Machine-learning estimates, not calculations

According to ML-predicted DFT-HSE06, the Cl–vacancy pair moving on the N sublattice in orthorhombic disilicon dinitride oxide [Cmc2$_1$] (+3 charge state) has a migration barrier of 4.63 eV. According to ML-DFT-HSE06, the Cr-vacancy pair (Cr$_{\mathrm{i}}$–V$_{\mathrm{As}}$) in zincblende gallium arsenide has a pairing energy (> 0 is attractive) for (V$_{\mathrm{As}}$-Cr$_{\mathrm{i}}$)$^{0}$ formed from V$_{\mathrm{As}}^{-}$ + Cr$_{\mathrm{i}}^{+}$ of 1.7 eV. According to ML-DFT-HSE06, the Cr-Cd pair (Cr$_{\mathrm{i}}$–Cd$_{\mathrm{B}}$) in zincblende boron nitride (remark: shallow levels aren't counted) has a (+/0) thermodynamic transition level above the valence band edge of 3.32 eV. According to ML-estimated DFT-HSE06, the F-Cd pair (F$_{\mathrm{i}}$–Cd$_{\mathrm{Zn}}$) in IGZO (InGaZnO$_4$) [P2/m] (ordered alloy) (remark: shallow levels aren't counted) has a (0/-) thermodynamic transition level above the valence band edge of 0.9 eV. At the estimated DFT-HSE06 level, C on O's site next to Sn on Al's site in alpha-Al2O3 [R-3c] (remark: shallow levels aren't counted) shows a (-/3-) thermodynamic transition level below the conduction band edge of 0.97 eV. According to ML-predicted DFT-HSE06, interstitial Fe next to interstitial Mn in 4H-SiC [P63mc] (remark: shallow levels aren't counted) has a (3+/2+) thermodynamic transition level above the valence band edge of 0.51 eV. At the ML-predicted DFT-HSE06 level, Ca on Hf's site next to F on O's site in HfO2 [Pca21] shows a pairing energy (> 0 is attractive) for (Ca$_{\mathrm{Hf}}$-F$_{\mathrm{O}}$)$^{3-}$ formed from Ca$_{\mathrm{Hf}}^{2-}$ + F$_{\mathrm{O}}^{-}$ of 0.32 eV. According to ML-DFT-HSE06, the Te-Ga pair (Te$_{\mathrm{O}}$–Ga$_{\mathrm{Si}}$) in low quartz (silica) has a pairing energy (> 0 is attractive) for (Ga$_{\mathrm{Si}}$-Te$_{\mathrm{O}}$)$^{-}$ formed from Ga$_{\mathrm{Si}}^{-}$ + Te$_{\mathrm{O}}^{0}$ of 0.63 eV. According to ML-predicted DFT-HSE06, Ga on In's site next to Hf on In's site in zinc-blende InP [F-43m] has a pairing energy (> 0 is attractive) for (Ga$_{\mathrm{In}}$-Hf$_{\mathrm{In}}$)$^{+}$ formed from Ga$_{\mathrm{In}}^{0}$ + Hf$_{\mathrm{In}}^{+}$ of -0.01 eV. According to ML-predicted DFT-HSE06, interstitial P diffusion in anatase titanium dioxide [I4$_1$/amd] (+3 charge state) has a migration barrier of 1.77 eV. At the ML-predicted DFT-HSE06 level, interstitial Sb diffusion in rhombohedral lanthanum aluminate [R$\bar{3}$c] (-1 charge state) shows a migration barrier of 0.87 eV. According to ML-estimated DFT-HSE06, Cu on Ga's site next to interstitial Na in wurtzite GaN [P63mc] (remark: shallow levels aren't counted) has a (+/0) thermodynamic transition level above the valence band edge of 0.2 eV.